Surrogate-model predictions

[ML-predicted r2SCAN+rVV10] RbLaSe2(10-14)/PdS(001) stack: work of separation = 0.9 J/m^2
[ML-predicted r2SCAN+rVV10] P-6m2 LiPd(0001) on Fm-3m ZrO2(110) (remark: this method failed a lab check: work of separation): work of separation = 1.5 J/m^2
[ML-predicted r2SCAN+rVV10] PtSe2(0001)/Co2Al9(101) stack: work of separation = 1.3 J/m^2
[ML-predicted r2SCAN+rVV10] BaMoO3(111)/trigonal La2O3(0001) stack (remark: this method failed a lab check: work of separation): work of separation = 1.2 J/m^2